A fitted model's guesses for possibly hypothetical materials.

ML-DFT (r2SCAN) run on ScRh/Ga2AsP(001) metal-semiconductor junction finished: interface energy = 0.5 J/m²
ML-DFT (r2SCAN) run on Ni2Ga3/Si(001) metal-semiconductor junction, with Er segregated at the interface finished: interface energy = 0.6 J/m²
ML-DFT (r2SCAN) run on Co on ZnO(10-10) finished: interface energy = 2.5 J/m²
ML-DFT (r2SCAN) run on V3Ir on O-terminated diamond(001) finished: interface energy = -3.1 J/m²
ML-DFT (r2SCAN) run on PdCu3/O-terminated diamond(111) metal-semiconductor junction finished: interface energy = -1.3 J/m²
ML-DFT (r2SCAN) run on VRh3/GaAs(110) metal-semiconductor junction finished: interface energy = 0.5 J/m²
ML-DFT (r2SCAN) run on Cu2Sb/Ge(111) metal-semiconductor junction finished: interface energy = 0.5 J/m²
ML-DFT (r2SCAN) run on Cu2As/BeTe(001) metal-semiconductor junction finished: interface energy = 0.5 J/m²
ML-DFT (r2SCAN) run on Ta3Sn/InGaP2(001) metal-semiconductor junction finished: interface energy = 0.2 J/m²
ML-DFT (r2SCAN) run on VPd3/InAlP2(001) metal-semiconductor junction finished: interface energy = 0.0 J/m²
ML-DFT (r2SCAN) run on PtIn2 on β-Ga2O3(-201) finished: interface energy = 1.3 J/m²
ML-DFT (r2SCAN) run on Y2C/ZnTe(001) metal-semiconductor junction finished: interface energy = -1.1 J/m²
ML-DFT (r2SCAN) run on ScNi2/Ga2AsP(001) metal-semiconductor junction finished: interface energy = 0.0 J/m²
ML-DFT (r2SCAN) run on TiPt3/AlP(110) metal-semiconductor junction finished: interface energy = 0.6 J/m²
ML-DFT (r2SCAN) run on ScAs/BeTe(110) metal-semiconductor junction finished: interface energy = 0.3 J/m²
ML-DFT (r2SCAN) run on IrTe2/Si(111) metal-semiconductor junction, with B segregated at the interface finished: interface energy = 0.4 J/m²
ML-DFT (r2SCAN) run on TiGa3/6H-SiC(000-1) metal-semiconductor junction finished: interface energy = 1.5 J/m²
ML-DFT (r2SCAN) run on TaPd3/AlGaSb2(001) metal-semiconductor junction finished: interface energy = 0.1 J/m²
ML-DFT (r2SCAN) run on WC/GaAs(001) metal-semiconductor junction finished: interface energy = 2.7 J/m²
ML-DFT (r2SCAN) run on Pt7Cu/Si(111) metal-semiconductor junction finished: interface energy = -3.4 J/m²
ML-DFT (r2SCAN) run on Ta3Au/α-Ga2O3(0001) metal-semiconductor junction finished: interface energy = -1.6 J/m²
ML-DFT (r2SCAN) run on YNi/diamond(001) metal-semiconductor junction finished: interface energy = 2.9 J/m²
ML-DFT (r2SCAN) run on Sc5Si3/AlGaAs2(110) metal-semiconductor junction finished: interface energy = -0.3 J/m²
ML-DFT (r2SCAN) run on α-FeSi2 on AlSb(110) finished: interface energy = 1.6 J/m²